Machine-learning estimates for known or invented materials (not simulated directly).

LiV15C8 in Cm / ML-r2SCAN / formation energy per atom -0.4 eV/atom
SrZr$_{x}$Hf$_{1-x}$O$_{3}$ (x = 0.5)/K$_{0.5}$Ag$_{0.5}$Ta$_{0.25}$Nb$_{0.75}$O$_{3}$, coherently strained to (001)-oriented Sr$_{0.5}$Pb$_{0.5}$HfO$_{3}$ / an ML model of a dielectric-dependent hybrid + SOC (remark: this method failed a lab check) / hole barrier from SrZr$_{0.5}$Hf$_{0.5}$O$_{3}$ into K$_{0.5}$Ag$_{0.5}$Ta$_{0.25}$Nb$_{0.75}$O$_{3}$ -0.9 eV
Mg$_{3}$Rh$_{2}$IrIn$_{3}$ intermetallic in Amm2 / ML-r2SCAN / formation energy per atom -0.4 eV/atom
monolayer WSSe (Se side down) on Rh(110) / ML-r2SCAN+rVV10 / unrelaxed W$_{sep}$ 1.4 J/m^2